Rough figures, taken from calculations and perturbed at random

approximate DFT-HSE06 run on silicon-I, (As_Si–Siᵢ) defect complex (remark: As_Si–Si_i(-1) has rearranged away from the named sites) finished: pair binding energy for As_Si (q = +1) + Siᵢ (q = -1) + e⁻ → (As_Si–Siᵢ) (q = -1) (energy cost of separating the pair) = 1.42 eV
approximate DFT-HSE06 run on beta-gallium oxide [C2/m, no. 12], (C_O–S_O) defect complex finished: trap depth E_c − E_t (0/2+) = 2 eV
approximate DFT-HSE06 run on monoclinic hafnium oxide, (N_O–S_O) defect complex (remark: N_O–S_O(+7) has rearranged away from the named sites; N_O–S_O(+7) may not be converged; the host may rearrange around N_O(+3); a level of N_O–S_O may be missing) finished: pair binding energy for N_O (q = +3) + S_O (q = +4) → (N_O–S_O) (q = +7) (energy cost of separating the pair) = 1.36 eV
approximate DFT-HSE06 run on orthorhombic disilicon dinitride oxide (Si₂N₂O) [Cmc2₁, no. 36], (Al_Si–Hᵢ) defect complex finished: pair binding energy for Al_Si (q = -1) + Hᵢ (q = -1) → (Al_Si–Hᵢ) (q = -2) (energy cost of separating the pair) = -0.86 eV
approximate DFT-HSE06 run on wurtzite GaN [P63mc], Cd on Ga's site next to Mn on Ga's site finished: pair binding energy for Fermi level at the conduction band minimum (energy cost of separating the pair) = -0.6 eV
approximate DFT-r2SCAN run on ordered ferroelectric HZO, Pd interstitial migration, neutral charge state finished: migration barrier along [1 0 0] = 1.35 eV
approximate DFT-HSE06 run on diamond-cubic germanium [Fd3̄m, no. 227], (B_Ge–Si_Ge) defect complex finished: pair binding energy for neutral defects (energy cost of separating the pair) = -0.08 eV
approximate DFT-HSE06 run on wurtzite AlN [P63mc], Y on Al's site next to Y on Al's site finished: pair binding energy for Y_Al (q = 0) + Y_Al (q = +1) → (Y_Al–Y_Al) (q = +1) (energy cost of separating the pair) = -0.05 eV
approximate DFT-HSE06 run on alpha-quartz silica [P3₂21, no. 154], (N_O–N_O) defect complex (remark: the host may rearrange around N_O–N_O(+2)) finished: trap depth E_c − E_t (+/2+) = 6.63 eV
approximate DFT-HSE06 run on m-zirconia, (Ta_Zr–V_O) defect complex finished: trap level E_t − E_v (2+/3+) = 3.41 eV
approximate DFT-HSE06 run on 4H-silicon carbide, (Be_Si–Be_Si) defect complex (remark: Be_Si–Be_Si(0) may not be converged; Be_Si–Be_Si can rearrange into a lower defect) finished: acceptor ionization energy (-/0) = 0.6 eV
approximate DFT-HSE06 run on cubic magnesium oxide (MgO) [Fm3̄m, no. 225], (Li_Mg–Ti_Mg) defect complex finished: pair binding energy for Li_Mg (q = -1) + Ti_Mg (q = +1) → (Li_Mg–Ti_Mg) (q = 0) (energy cost of separating the pair) = 0.73 eV
approximate DFT-HSE06 run on bixbyite yttrium oxide, (Ca_Y–N_O) defect complex finished: pair binding energy for neutral defects (energy cost of separating the pair) = 1.22 eV
approximate DFT-HSE06 run on α-Al2O3 [R-3c], Si on Al's site next to Ti on Al's site finished: trap level E_t − E_v (4-/3-) = 7.8 eV
approximate DFT-HSE06 run on diamond (carbon), (O_C–Sn_C) defect complex finished: pair binding energy for O_C (q = 0) + Sn_C (q = 0) → (O_C–Sn_C) (q = 0) (energy cost of separating the pair) = 3.34 eV
approximate DFT-HSE06 run on ZB gallium arsenide, (Zn_Ga–V_Ga) defect complex (remark: Zn_Ga–v_Ga(0) can rearrange into a lower defect; the host may rearrange around Zn_Ga–v_Ga(0); Zn_Ga–v_Ga can rearrange into a lower defect; v_Ga can rearrange into a lower defect) finished: pair binding energy for neutral defects (energy cost of separating the pair) = 0.75 eV
approximate DFT-r2SCAN run on rutile germanium dioxide, S interstitial migration, 2+ charge state finished: migration barrier along [1 1 0] = 2.23 eV
approximate DFT-HSE06 run on ZrSiO4 [I41/amd], F on O's site next to Y on Zr's site finished: pair binding energy for Fermi level in the middle of the gap (energy cost of separating the pair) = 0.06 eV